Rough figures, taken from calculations and perturbed at random

approximate HSE06 run on alpha-Al2O3, vacancy on the oxygen sublattice next to a magnesium atom occupying an aluminum lattice site finished: binding energy (positive if they attract) (Fermi level at mid-gap) = 0.68 eV
approximate HSE06 run on 4H-SiC, magnesium atom occupying a silicon lattice site next to a germanium atom occupying a silicon lattice site finished: binding energy (positive if they attract) (Fermi level at the conduction band's bottom) = -0.29 eV
approximate HSE06 run on wurtzite ZnO [P63mc], Al on Zn's site next to S on O's site finished: binding energy (positive if they attract) (Al_Zn(+1) + S_O(0) → Al_Zn–S_O(+1)) = -0.61 eV
approximate HSE06 run on hexagonal La2O3 [P-3m1, no. 164], strontium atom occupying a lanthanum lattice site next to a nitrogen atom occupying an oxygen lattice site (remark: the host may rearrange around N_O–Sr_La(+1); the host may rearrange around N_O(+2)) finished: binding energy (positive if they attract) (N_O(+2) + Sr_La(-1) → N_O–Sr_La(+1)) = 0.68 eV
approximate HSE06 run on HfSiO4 [I41/amd], P on Si's site next to a vacancy of Si (remark: P_Si–v_Si(-5) has rearranged away from the named sites; P_Si–v_Si(-5) may not be converged; P_Si–v_Si can rearrange into a lower defect; v_Si(-4) may not be converged; v_Si can rearrange into a lower defect) finished: binding energy (positive if they attract) (P_Si(-1) + v_Si(-4) → P_Si–v_Si(-5)) = -0.72 eV
approximate HSE06 run on rhombohedral perovskite LaAlO3, strontium atom occupying a lanthanum lattice site next to a calcium atom occupying a lanthanum lattice site finished: binding energy (positive if they attract) (Fermi level at mid-gap) = -0.32 eV
approximate HSE06 run on zinc-blende GaAs [F-43m], Se on As's site next to a vacancy of Ga (remark: v_Ga can rearrange into a lower defect) finished: binding energy (positive if they attract) (Fermi level at the valence band's top) = 0.91 eV
approximate HSE06 run on HfZrO4 [Pc, no. 7], vacancy on the oxygen sublattice next to an aluminum atom occupying a zirconium lattice site, modeled as an ordered alloy finished: binding energy (positive if they attract) (Fermi level at the conduction band's bottom) = -0.02 eV
approximate HSE06 run on zinc blende SiGe, phosphorus atom occupying a silicon lattice site next to an arsenic atom occupying a silicon lattice site, modeled as an ordered alloy (remark: As_Si–P_Si can rearrange into a lower defect; P_Si(+1) can rearrange into a lower defect) finished: binding energy (positive if they attract) (As_Si(+1) + P_Si(+1) → As_Si–P_Si(+2)) = -0.13 eV
approximate HSE06 run on InGaZnO4 [P2/m, no. 10], vacancy on the zinc sublattice next to a hafnium atom occupying an indium lattice site, modeled as an ordered alloy (remark: the host may rearrange around Hf_In–v_Zn(+2); a lower state of Hf_In–v_Zn(+2) may be missing; the host may rearrange around v_Zn(+1); a lower state of v_Zn(+1) may be missing) finished: binding energy (positive if they attract) (Fermi level at the valence band's top) = -0.45 eV
approximate HSE06 run on diamond cubic Si [Fd-3m], Sb on Si's site next to a vacancy of Si (remark: the host may rearrange around v_Si(-2)) finished: binding energy (positive if they attract) (Sb_Si(+1) + v_Si(-2) + e⁻ → Sb_Si–v_Si(-2)) = 1.34 eV
approximate HSE06 run on beta-Ga2O3, hydrogen in an interstitial position next to a silicon atom occupying a gallium lattice site finished: binding energy (positive if they attract) (Si_Ga(+1) + H_i(+1) → Si_Ga–H_i(+2)) = -0.13 eV
approximate HSE06 run on zinc blende ZnTe, vacancy on the tellurium sublattice next to a chlorine atom occupying a tellurium lattice site (remark: the host may rearrange around Cl_Te–v_Te(-1); the host may rearrange around Cl_Te(-1); v_Te can rearrange into a lower defect) finished: binding energy (positive if they attract) (Cl_Te(-1) + v_Te(0) → Cl_Te–v_Te(-1)) = 1.09 eV
approximate HSE06 run on beta-Si3N4 [P63/m], Al on Si's site next to Mg on Si's site finished: binding energy (positive if they attract) (Al_Si(0) + Mg_Si(-1) → Al_Si–Mg_Si(-1)) = 0.71 eV
approximate HSE06 run on monoclinic HfO2 [P21/c, no. 14], indium atom occupying a hafnium lattice site next to an indium atom occupying a hafnium lattice site finished: binding energy (positive if they attract) (In_Hf(0) + In_Hf(0) → In_Hf–In_Hf(0)) = 1.2 eV
approximate HSE06 run on zinc blende ZnS, vacancy on the zinc sublattice next to a vacancy on the zinc sublattice (remark: v_Zn–v_Zn(-4) is lower with its parts further apart; v_Zn–v_Zn(-4) may not be converged; v_Zn–v_Zn can rearrange into a lower defect) finished: binding energy (positive if they attract) (v_Zn(-2) + v_Zn(-2) → v_Zn–v_Zn(-4)) = -2 eV